Rough figures, taken from calculations and perturbed at random

| crystal | symmetry | case | method | remark | result |
|---|---|---|---|---|---|
| wurtzite GaN | - | Be occupying one Ga site paired with an interstitial F atom at nearest-neighbour distance | approximate HSE06 | Be_Ga–F_i can rearrange into a lower defect; F_i can rearrange into a lower defect | neutral-state association energy 1.65 eV |
| polar orthorhombic HfO2 | - | substitutional Sr on the Hf sublattice beside N substituting for O | approximate HSE06 | - | binding energy for N_O(-1) + Sr_Hf(-2) → N_O–Sr_Hf(-3) -1.62 eV |
| α-Al2O3 | - | zinc replacing an aluminum atom | approximate HSE06 | - | transition level below conduction band (+1/0) 7.48 eV |
| 4H-SiC | P63mc | interstitial H beside a Ge atom occupying a Si site | approximate HSE06 | - | binding energy (positive if they attract) (Fermi level at the valence band's top) 0.35 eV |
| monoclinic ZrO2 | - | F interstitial in the +1 charge state | approximate HSE06 | The r2SCAN search in 96 sites also met a path whose top is at only about 1.8 eV; The lowest form's or the saddle's largest moves, in the smaller cell and then in HSE06, add up to over 0.8 Å, so HSE06's value is less sure; At the highest saddle the closed shell isn't the lowest electronic state; If the spin changes on the way, to 2 unpaired electrons, the barrier in r2SCAN could be as low as 1.91 eV | rate-limiting migration barrier (within the (1 0 0) plane) 2.28 eV |